TiB(101) contact on BaMg2Bi2(0001) / ML-r2SCAN+rVV10 with HSE06 band edges (remark: this method failed a lab check) / n-type barrier height: 0.20 eV
ZrTe5(010) contact on CaZn2P2(0001) / ML-r2SCAN+rVV10 with HSE06 band edges (remark: this method failed a lab check) / n-type barrier height: 1.42 eV
W2C(101) contact on SrAl4O7(110) / ML-r2SCAN+rVV10 with HSE06 band edges (remark: this method failed a lab check) / n-type barrier height: 1.52 eV
HfTe2(0001) contact on hexagonal GaN(10-10) / ML-r2SCAN+rVV10 with HSE06 band edges (remark: this method failed a lab check) / n-type barrier height: 1.81 eV
Cs(110) contact on Y2MoO6(110) / ML-r2SCAN+rVV10 with HSE06 band edges (remark: this method failed a lab check) / n-type barrier height: 0.25 eV
NdCd(100) contact on ZnSiN2(010) / ML-r2SCAN+rVV10 with HSE06 band edges (remark: this method failed a lab check; 4f levels left out) / n-type barrier height: 2.32 eV
MoSi2(101) contact on BP(110) / ML-r2SCAN+rVV10 with HSE06 band edges (remark: this method failed a lab check) / n-type barrier height: 1.19 eV
A15 W(100) contact on In2O3(110) / ML-r2SCAN+rVV10 with HSE06 band edges (remark: this method failed a lab check) / n-type barrier height: -0.42 eV